Estimates for ideal, clean interfaces

Task: estimate the ML-estimated r2SCAN+rVV10 result for Pmn21 TaIrTe4(001) on Pna21 ZnCl2(100) (remark: this method failed a lab check: work of separation).
Answer: work of separation 0.37 J/m^2

Task: estimate the ML-estimated r2SCAN+rVV10 result for the NbIr3 (100) [Pm-3m]/ZnS (100) [F-43m] interface (remark: this method failed a lab check: work of separation).
Answer: work of separation 2.88 J/m^2